Machine-learning estimates, not calculations

α-Al2O3, Cd-on-Al substitution directly beside the Ge-on-Al substitution
functional: ML-estimated HSE06
remark: shallow levels aren't counted
ε(+1/0) measured down from the conduction band edge: 7.58 eV

α-quartz SiO2, vacant O site as a nearest neighbour of interstitial C
functional: ML-HSE06
fixed-charge binding energy (q = +1): 2.08 eV